These calculated values have been blurred a little, so none is exact.

In the case of Ta migration by the vacancy mechanism in GeO2 (P42/mnm, rutile, on Ge's site, paired with a vacancy of Ge, charge -3), the upper-bound migration barrier for 3D percolation from approximate r²SCAN is 4.5 eV.
This section concerns the W_Mo–H_i complex in molybdenite (moly disulfide) (#194), whose E(+/0) - E_VBM in approximate HSE06 is about 1.0 eV.
The entry for Ga replacing Ge or Si at the interface between Si0.75Ge0.25 and the Si(110) substrate (0.6·10¹⁴ at./cm²) (remark: the alloy is an ordered stand-in) records the approximate r²SCAN E(solute at interface) − E(solute in bulk Si0.75Ge0.25) as about -0.05 eV.
The predicted E(2+/+) - E_VBM for the F_O–Mg_Hf complex in o-hafnium(IV) oxide (#29) (remark: the host may rearrange around F_O–Mg_Hf(+2); a lower state of F_O–Mg_Hf(+2) may be missing; the host may rearrange around F_O–Mg_Hf(+1)), using approximate r²SCAN, is about -0.10 eV.
The approximate r2SCAN+rVV10 value of the work of interfacial separation for I4/mmm Hf3Te2(001)/Fd-3m La2Zr2O7(110) (remark: this method failed a lab check: work of separation) is 0.4 J/m².
The table lists the approximate r²SCAN E(solute at interface) − E(solute in bulk In0.5Ga0.5As) for O in place of As at the interface of In0.5Al0.5As on In0.5Ga0.5As(001) (1.44×10¹⁴ per cm²) as about -1.0 eV.
For SrZrO3/Sr0.5Ca0.5Zr0.5Hf0.5O3 on SrZrO3(001), we find the approximate dielectric-dependent hybrid + spin-orbit coupling band offset VBM(SrZrO3) − VBM(Sr0.5Ca0.5Zr0.5Hf0.5O3) to be -0.13 eV.
The approximate HSE06 result for the ΔE_m ([0 0 1] direction) of the S–vacancy pair moving on the O sublattice in α-quartz silicon(IV) oxide (#154, q=0) (remark: At the highest saddle the closed shell isn't the lowest electronic state) is about 5.35 eV.
System: interstitial Cu at the Si0.75Ge0.25/Si(001) interface (1.69·10¹⁴ at./cm²) (remark: the alloy is an ordered stand-in); functional: approximate HSE06; E(solute at interface) − E(solute in bulk Si0.75Ge0.25): -0.09 eV.
For reference, the approximate HSE06 + spin-orbit coupling change in electron Schottky barrier height for an amorphous Ti0.62(Si,Ge)0.38 contact to Si0.5Ge0.5 with Al replacing Ge at film site 6 (neighbors: 7 Ti + 2 Si, sample 4) is about 0.0 eV.
At the approximate HSE06 level, the metastable E_CBM - E(4+/3+) for the S_O–Sr_Hf complex in monoclinic hafnium(IV) oxide (remark: S_O–Sr_Hf(+4) may not be converged) is 3.77 eV.
For the energy change on moving the impurity from the interior of InP to the interior of In0.5Al0.5As for Sc in place of Al or In at the interface of In0.5Al0.5As on InP(001) (1.43×10¹⁴ per cm²), the approximate HSE06 value is 0.1 eV.
Method: approximate HSE06; property: complex binding energy (neutral pair from neutral constituents, positive = bound); structure: the N_P–Sn_In complex in zinc-blende indium monophosphide (#216); value: 0.0 eV.
When Se_Si at the GaP/Si(001) heterointerface (1.69·10¹⁴ at./cm²) is treated with approximate r²SCAN, the E_seg (from bulk Si) is about -0.16 eV.
The approximate r2SCAN+rVV10 with HSE06 band edges band offset VBM(Sb2Te3) − VBM(WSeS) for the 2D heterostructure WSeS/Sb2Te3 (remark: this method failed a lab check: barrier for holes) is about 0.78 eV.
The ΔE relative to the closest pair (lowest found, q = +3, d = 5.08 Å) for the Al_In–W_In complex in bixbyite diindium trioxide, according to approximate r²SCAN, is about 0.48 eV.
According to approximate r²SCAN, the work per unit area to separate the interface without relaxation for crystalline Pt3Al/HfO2, with 7 interfacial O atoms per nm² (remark: a learned potential made the glass) equals 3.44 J/m².
